Learned estimates of DFT results for real and hypothetical materials

ML-r²SCAN run on Zn3Mo2N4 in No. 156 finished: volume-specific absorption cross-section σ_abs/V of a small sphere in H₂O (700–1350 nm) = 2.69 μm²/μm³
ML-r²SCAN run on MgIr7 in No. 225 finished: volume-specific absorption cross-section σ_abs/V of a small sphere in H₂O (700–1350 nm) = 1.80 μm²/μm³
ML-r²SCAN run on ordered Ti0.25Zr0.75W in No. 221 finished: volume-specific absorption cross-section σ_abs/V of a small sphere in H₂O (700–1350 nm) = 4.54 μm²/μm³
ML-r²SCAN run on ordered Sr0.25Ca0.75In1.25Ga3.75 in No. 123 finished: volume-specific absorption cross-section σ_abs/V of a small sphere in H₂O (700–1350 nm) = 2.32 μm²/μm³
ML-r²SCAN run on Cu6Au5Ga in No. 65 finished: volume-specific absorption cross-section σ_abs/V of a small sphere in H₂O (700–1350 nm) = 1.46 μm²/μm³
ML-r2SCAN+U run on Ti4ScPd5 in C2/m finished: volume-specific absorption cross-section σ_abs/V of a small sphere in H₂O (700–1350 nm) = 5.25 μm²/μm³
ML-r²SCAN run on ScRe5Ga2 in No. 139 finished: volume-specific absorption cross-section σ_abs/V of a small sphere in H₂O (700–1350 nm) = 3.64 μm²/μm³
ML-r²SCAN run on NiBPdMn in No. 119 finished: volume-specific absorption cross-section σ_abs/V of a small sphere in H₂O (700–1350 nm) = 5.31 μm²/μm³
ML-r2SCAN+rVV10 run on TiSbTe4 in P3 finished: volume-specific absorption cross-section σ_abs/V of a small sphere in H₂O (700–1350 nm) = 5.77 μm²/μm³
ML-r²SCAN run on OsGe2 in No. 12 finished: volume-specific absorption cross-section σ_abs/V of a small sphere in H₂O (700–1350 nm) = 1.65 μm²/μm³
ML-r²SCAN run on BaSrPt2Ga in No. 119 finished: volume-specific absorption cross-section σ_abs/V of a small sphere in H₂O (700–1350 nm) = 8.38 μm²/μm³
ML-r²SCAN run on Y2Ru5SnB2 in P4/mbm finished: volume-specific absorption cross-section σ_abs/V of a small sphere in H₂O (700–1350 nm) = 7.25 μm²/μm³
ML-r²SCAN run on MnZrZn2In2 in No. 164 finished: volume-specific absorption cross-section σ_abs/V of a small sphere in H₂O (700–1350 nm) = 4.64 μm²/μm³
ML-r²SCAN run on Ba2Au6Ge3 in No. 189 finished: volume-specific absorption cross-section σ_abs/V of a small sphere in H₂O (700–1350 nm) = 6.25 μm²/μm³
ML-r²SCAN run on Y4MgAg in P4/mmm finished: volume-specific absorption cross-section σ_abs/V of a small sphere in H₂O (700–1350 nm) = 7.04 μm²/μm³
ML-r²SCAN run on LaYCo2Si3Ge in No. 38 finished: volume-specific absorption cross-section σ_abs/V of a small sphere in H₂O (700–1350 nm) = 6.91 μm²/μm³
ML-r²SCAN run on Mg7Al4In3Rh2 in No. 139 finished: volume-specific absorption cross-section σ_abs/V of a small sphere in H₂O (700–1350 nm) = 3.54 μm²/μm³
ML-r²SCAN run on ZnNi4AgPd2 in P4/mmm finished: volume-specific absorption cross-section σ_abs/V of a small sphere in H₂O (700–1350 nm) = 4.07 μm²/μm³
ML-r²SCAN run on YHg8In2 in No. 12 finished: volume-specific absorption cross-section σ_abs/V of a small sphere in H₂O (700–1350 nm) = 2.42 μm²/μm³
ML-r²SCAN run on Ca4Ag7P8Pt in No. 139 finished: volume-specific absorption cross-section σ_abs/V of a small sphere in H₂O (700–1350 nm) = 9.7 μm²/μm³
ML-r²SCAN run on CaIr4In in No. 63 finished: volume-specific absorption cross-section σ_abs/V of a small sphere in H₂O (700–1350 nm) = 3.59 μm²/μm³
ML-r²SCAN run on YAg3Ge2 in No. 12 finished: volume-specific absorption cross-section σ_abs/V of a small sphere in H₂O (700–1350 nm) = 5.48 μm²/μm³
ML-r²SCAN run on Rh3LaGa2 in P2/m finished: volume-specific absorption cross-section σ_abs/V of a small sphere in H₂O (700–1350 nm) = 4.79 μm²/μm³
ML-r²SCAN run on Hf20Np3Si14B in No. 10 finished: volume-specific absorption cross-section σ_abs/V of a small sphere in H₂O (700–1350 nm) = 5.20 μm²/μm³
ML-r²SCAN run on CaGa2Al in No. 62 finished: volume-specific absorption cross-section σ_abs/V of a small sphere in H₂O (700–1350 nm) = 4.99 μm²/μm³
ML-r²SCAN run on Ti3Ru4Ga in P4/mmm finished: volume-specific absorption cross-section σ_abs/V of a small sphere in H₂O (700–1350 nm) = 2.79 μm²/μm³
ML-r²SCAN run on Hf4IrPdGe2 in P-6m2 finished: volume-specific absorption cross-section σ_abs/V of a small sphere in H₂O (700–1350 nm) = 5.72 μm²/μm³
ML-r²SCAN run on Ni4ZnSc3 in Pmmm finished: volume-specific absorption cross-section σ_abs/V of a small sphere in H₂O (700–1350 nm) = 7.34 μm²/μm³
ML-r²SCAN run on WTi4Fe in No. 216 finished: volume-specific absorption cross-section σ_abs/V of a small sphere in H₂O (700–1350 nm) = 3.57 μm²/μm³
ML-r²SCAN run on CaScIn6 in P4/mmm finished: volume-specific absorption cross-section σ_abs/V of a small sphere in H₂O (700–1350 nm) = 2.73 μm²/μm³
ML-r²SCAN run on Ti4CuAg in No. 123 finished: volume-specific absorption cross-section σ_abs/V of a small sphere in H₂O (700–1350 nm) = 3.90 μm²/μm³
ML-r²SCAN run on SrLa3Ga4Au12 in P4/m finished: volume-specific absorption cross-section σ_abs/V of a small sphere in H₂O (700–1350 nm) = 4.83 μm²/μm³